Learned estimates of DFT results for known or invented materials (not simulated directly):

LaPdMg (space group P-6m2, No. 187) / ML-r2SCAN / absorptive part ε2 of the complex permittivity for 633 nm light 11.7
SrIrPdGa2 (space group Cm, No. 8) / ML-r2SCAN / absorptive part ε2 of the complex permittivity for 633 nm light 17.0
Zn4Al4Si (space group C2/m, No. 12) / ML-r2SCAN / absorptive part ε2 of the complex permittivity for 633 nm light 33.6
La2ZnIr3Ba4 (space group P-4m2, No. 115) / ML-r2SCAN / absorptive part ε2 of the complex permittivity for 633 nm light 13.0
ScGaAg12Te2 (space group R-3) / ML-r2SCAN / absorptive part ε2 of the complex permittivity for 633 nm light 20.6
SrMg2Ir2B (space group P4/mmm) / ML-r2SCAN / absorptive part ε2 of the complex permittivity for 633 nm light 9.8
Mn3AgPt4 (space group Fmm2, No. 42) / ML-r2SCAN / absorptive part ε2 of the complex permittivity for 633 nm light 30.0
Hf4GeAs (space group P4/mcc, No. 124) / ML-r2SCAN / absorptive part ε2 of the complex permittivity for 633 nm light 20.0